# Values estimated by a neural network

With ML-r2SCAN, we obtain for Ce4Pb4Se9S3 (Fm-3m) a mean longitudinal polar phonon of 19.4 meV. With ML-r2SCAN, we obtain for Na4Al2TaNbO10 (Pm) a largest thickness coupling k2 of 2.81 %. Calculations on tetragonal Ti$_{4}$FeCu$_{2}$Si$_{16}$Ni$_{6}$Rh$_{3}$ (#123) with ML-r2SCAN yield a resistivity times mean free path along best axis of 20.8 ×10⁻¹⁶ Ω m². Calculations on monoclinic Mg$_{2}$SiSnSO$_{8}$ (#5) with ML-HSE06 yield an electronic polarisability of 16.0 Å³ per formula unit. Calculations on Ca5Mg2Zn3O10 (R-3m) with ML-r²SCAN shifted to the HSE06 gap yield a direct absorption at 589 nm of 0.0 per μm. Calculations on monoclinic YZnF$_{5}$ (#9) with ML-r²SCAN shifted to the HSE06 gap yield an onset of direct absorption at 10 per μm of 9.17 eV. With ML-r²SCAN shifted to the HSE06 gap, we obtain for monoclinic Zn$_{4}$Ir$_{2}$O$_{9}$H$_{2}$ (#8) an onset of direct absorption at 1 per μm of 1.68 eV. With ML-r2SCAN, we obtain for cubic InNiTa (#216) (temperature: 300 K) a median free path (heat carriers) of 69 nm. Calculations on the WSi$_{2}$/ZnO(000$\bar{1}$) interface with ML-r²SCAN with HSE06 band edges (remark: this method failed a lab check) yield a hole barrier of 2.45 eV. Calculations on orthorhombic Na$_{2}$YWO$_{8}$P (#73) with ML-r²SCAN shifted to the HSE06 gap yield a direct absorption at 589 nm of 0.0 per μm. With ML-r²SCAN, of the electrons alone, at long wavelengths, we obtain for rhombohedral HfMgN$_{2}$ (#166) a refractive index of 2.65. Calculations on orthorhombic RuGe (#62) with ML-r2SCAN yield a transverse sound speed of 2.92 km/s. With ML-r²SCAN+U, we obtain for rhombohedral Mn$_{4}$Ta$_{3}$P$_{2}$O$_{22}$ (#148) an electron mass (in the ab plane) of 6.3 m_e. Calculations on tetragonal Zn$_{2}$Rh$_{5}$Y$_{2}$Sb (#127) with ML-r2SCAN yield a reflectance (633 nm) of 56.5 %. Calculations on VCr3 (Fm-3m) with ML-r2SCAN yield a log moment slope with log volume of 2.40. Calculations on tetragonal MgB$_{2}$H$_{8}$ (#84) with ML-r2SCAN yield a vibrational free energy (200 K) of 196.1 meV/atom.